Within ML-r2SCANh, PtI3 (space group C2) (remark: without LO-TO splitting) is found to have a maximum zone-center phonon frequency (no LO-TO splitting) of 184 cm-1.
Within ML-r2SCAN, the Fe13Si2 (2 -1 0) surface (space group P-1) is found to have an E_vac − E_F of 4.75 eV.